Approximate values: calculated results with some random noise added.

Applied to P on Si's site next to interstitial F in α-quartz SiO2 (P3221) (remark: P_Si–F_i(0) is lower with its parts further apart), approximate DFT-HSE06 gives the metastable (0/-1) defect level below the bottom of the conduction band as about 0.7 eV.
The barrier height for electrons going from ZrS$_3$ to Bi$_2$Te$_2$S that approximate r2SCAN+rVV10 with HSE06 band edges assigns to Bi2Te2S on ZrS3 is -0.73 eV.
Approximate r2SCAN+rVV10 with HSE06 band edges barrier height for electrons going from CuAlO$_2$ to BaZnF$_4$ for orthorhombic barium zinc fluoride (010) on a rhombohedral copper aluminum oxide (01$\bar{1}$2) substrate: about -0.6 eV.
Based on approximate dielectric-dependent hybrid + SOC, the barrier height for electrons going from β-Al$_{0.25}$In$_{0.5}$Ga$_{1.25}$O$_3$ to β-Ga$_2$O$_3$ for the interface of β-Al$_{0.25}$In$_{0.5}$Ga$_{1.25}$O$_3$ with β-Ga$_2$O$_3$ (substrate: β-Al$_{0.5}$In$_{0.25}$Ga$_{1.25}$O$_3$($\bar{2}$01)) is estimated at about -0.09 eV.
[approximate DFT-HSE06] The migration energy in the (0 0 1) plane for the Cl–vacancy pair moving on the O sublattice in rhombohedral lithium metatantalate (charge state +3) (remark: The guest and the vacancy have formal charges of one sign, so they may repel, and be kept together only by the definition) is 1.06 eV.
For Li as an interstitial at the interface of Si0.5Ge0.5 on Ge(001) (1.55×10¹⁴ per cm²) (remark: the alloy is an ordered stand-in), we find the approximate DFT-HSE06 segregation energy from bulk Ge to be about -0.05 eV.
We consider the interface of β-Al$_{1.5}$In$_{0.25}$Ga$_{0.25}$O$_3$ with β-(Al$_{0.75}$Ga$_{0.25}$)$_2$O$_3$ (substrate: β-Al$_{1.5}$Ga$_{0.5}$O$_3$($\bar{2}$01)) (remark: this method failed a lab check: barrier for holes), for which the approximate dielectric-dependent hybrid + SOC barrier height for holes going from β-Al$_{1.5}$In$_{0.25}$Ga$_{0.25}$O$_3$ to β-Al$_{1.5}$Ga$_{0.5}$O$_3$ is 0.5 eV.
